Estimates from a network trained on simulations for known or invented materials:

[ML-r²SCAN] a-Si-Ti-O-N (cation ratio Si:Ti = 85:15, N/(N+O) = 0.37) (remark: a learned potential made the glass): predicted gap with tail states = 1.94 eV
[ML-r²SCAN] a-Si-Y-Ta-O-N (cation ratio Si:Y:Ta = 50:34:16, N/(N+O) = 0.08) (remark: a learned potential made the glass): predicted gap with tail states = 3.64 eV
[ML-HSE06] amorphous silicon titanium oxide (Ti/(Si+Ti) = 0.35) (remark: a learned potential made the glass): predicted gap with tail states = 4.72 eV
[ML-r²SCAN] a-SiLaAlOx (Si:La:Al = 74:15:11) (remark: a learned potential made the glass): predicted gap with tail states = 4.45 eV
[ML-r²SCAN] amorphous Al47Y39Si9Ti5 oxide (remark: a learned potential made the glass): predicted gap with tail states = 3.63 eV
[ML-r2SCAN+D3] amorphous Ge23Ga7Se39Te31 (remark: a learned potential made the glass): predicted gap without tail states = 1.22 eV
[ML-HSE06] a-SiLaOx (Si:La = 97:3) (remark: a learned potential made the glass): predicted gap with tail states = 6.26 eV
[ML-r²SCAN] a-Ge-Al-O-N (cation ratio Ge:Al = 72:28, N/(N+O) = 0.17) (remark: a learned potential made the glass): predicted gap with tail states = 2.96 eV